Surrogate-model predictions

1. Cmcm CrB(111) on Pmmn Cu3Al(001): estimated r²SCAN+rVV10 interfacial work of separation 3.23 J m-2
2. Ti3Al (10-10) (P63/mmc) on top of Ag3Sn (021) (Pmmn): estimated r²SCAN+rVV10 interfacial work of separation 3.04 J m-2
3. Ti5Se4 (110) (I4/m) on top of TiSi2 (010) (Cmcm): estimated r²SCAN+rVV10 interfacial work of separation 2.06 J m-2
4. Rh (111)/OsO2 (110) (rutile type) interface: estimated r²SCAN+rVV10 (remark: this method has passed no lab check, and failed one on pairs that react) interfacial work of separation 2.33 J m-2
5. V2B3 (010) (Cmcm) on top of Nb4N5 (001) (I4/m): estimated r²SCAN+rVV10 interfacial work of separation 5.73 J m-2
6. VRh3 (111) (Pm-3m) on top of Ti2GaN (0001) (P63/mmc): estimated r²SCAN+rVV10 interfacial work of separation 5.54 J m-2
7. Hf (0001) (P63/mmc) on top of PbSb2O6 (11-20) (P-31m): estimated r²SCAN+rVV10 (remark: this method failed a lab check: work of separation) interfacial work of separation 5.31 J m-2
8. P-3m1 La2O2S(0001) on P63/mmc WSe2(0001): estimated r²SCAN+rVV10 interfacial work of separation 0.33 J m-2